# ML estimates for materials that may not exist (not first-principles results)

crystal; symmetry; case; theory; remark; result
(01-12)-oriented Cu3Fe3Hf15Sb10 surface; R-3; -; ML-DFT-r2SCAN; -; adsorption energy of H by r2SCAN -1.13 eV
amorphous Ga–Te–Se (43 at.% Ga, 26 at.% Te and 31 at.% Se); -; -; ML-r2SCAN with HSE06's shift; "a learned potential made the glass; this method failed a lab check"; predicted Tauc gap 1.31 eV
CoSiO3; R-3; neutral O monovacancy, O-rich; ML-r2SCAN+U; -; formation energy 6.19 eV
(1 1 0)-oriented MgGd surface; P4/mmm; -; an ML model of the study of adsorption in HSE06+D4 (starting from r2SCAN's structures); -; adsorption energy of O by HSE06+D4 -3.06 eV
C12H15ClO3S; C2; -; ML-DFT-HSE06; -; predicted band gap 4.94 eV
Ir4AuFe; P2/m; -; ML-DFT-r2SCAN; -; plasma frequency 4.77 eV
Sc4GeAs2S; P2/m; (001) surface; ML-DFT-r2SCAN; -; work function 4.62 eV
junction between LaY0.25Lu0.75O3 and Sr0.5Ba0.5HfO3, strained to LaScO3 (001); -; -; an ML model of a dielectric-dependent hybrid+SOC; this method failed a lab check; electron barrier from the first layer into the second -1.40 eV
bilayer GeAs2Te6; -; -; ML-r2SCAN+rVV10; this method failed a lab check; work of separation 0.350 J/m²
Ir4SrBa2Ge4; P4mm; -; ML-DFT-r2SCAN; -; plasma frequency 2.26 eV
junction between Al0.625In0.375P and Cd0.375Zn0.625S, strained to Zn0.3125Mg0.6875S (001); -; -; ML-HSE06+SOC; this method failed a lab check; hole barrier from the first layer into the second 0.82 eV
monolayer ZrSe3 on PtTe; -; -; ML-r2SCAN+rVV10; -; unrelaxed work of separation 0.35 J/m²
P-3m1 ZrS2(0001) on P-421m BaS3(001); -; -; ML-r2SCAN+rVV10 with HSE06 band edges; -; valence offset (film less substrate) -0.21 eV
ScGaAl2O6; R3; -; ML-DFT-r2SCAN; -; hole mass 3.3 m_e
Mo2B; Pnnm; -; ML-DFT-r2SCAN; -; resistivity at 300 K 20.4 μΩ cm
amorphous Ge–Te–S (16 at.% Ge, 14 at.% Te and 70 at.% S); -; -; ML-r2SCAN+rVV10; a learned potential made the glass; density 3.01 g/cm³
Pd3Co2Ca; Pmma; -; ML-DFT-r2SCAN; -; shear modulus 45.3 GPa
(1 0 1)-oriented In2LaCa surface; I4/mmm; -; ML-DFT-r2SCAN; -; work function 3.14 eV
AlRuU; Cmcm; -; ML-DFT-r2SCAN; -; bulk modulus 130 GPa
amorphous aluminum silicon yttrium oxide (Si/(Al+Si+Y) = 0.2, Y/(Al+Si+Y) = 0.07); -; -; ML-DFT-HSE06; a learned potential made the glass; predicted gap with tail states 5.44 eV
ThP2; I4/mmm; -; ML-DFT-r2SCAN; -; predicted band gap 0.00 eV
ZrCr2 contact on AlSb (001); -; -; ML-DFT-r2SCAN; -; interface energy 0.36 J/m²
MgSe2O5; Pbcn; N on O's site; ML-DFT-HSE06; further charges may be stable; transition level above valence band (0/-1) 1.22 eV
Mn3Be2O8; C2/m; neutral O monovacancy, O-rich; ML-DFT-HSE06; -; formation energy 2.89 eV
VTiGaO6; I4_1/a; -; ML-r2SCAN+U; without LO-TO splitting; highest zone-center phonon frequency 865 cm⁻¹
SnBeAsP; Cc; S dopant on an As site; an ML model of the study of a defect (r2SCAN, against HSE06's band edges); further charges may be stable; defect's formation energy in mid-gap, under the growth that favours it 1.63 eV
(1 1 0)-oriented Sn2Hf6C surface; Fm-3m; -; ML-DFT-r2SCAN; -; surface energy 1.81 J/m²
amorphous tin silicon indium oxide (Si/(Sn+Si+In) = 0.35, In/(Sn+Si+In) = 0.3); -; -; ML-r2SCAN+rVV10; a learned potential made the glass; density 5.16 g/cm³
MnZnMg2; Cm; -; ML-DFT-r2SCAN; -; plasma frequency 4.24 eV
amorphous gallium boron aluminum oxide (Ga0.41B0.35Al0.24O1.5); -; -; ML-r2SCAN+rVV10; a learned potential made the glass; density 3.65 g/cm³
Cu2ZnGeTe4 (001) [I-4] on RuIn3 (001) [P4_2/mnm]; -; -; ML-r2SCAN+rVV10; this method failed a lab check; work of separation 1.50 J/m²
(1 1 -1)-oriented LuKGe2Se6 surface; C2/c; -; ML-r2SCAN+rVV10; -; ionization potential 5.39 eV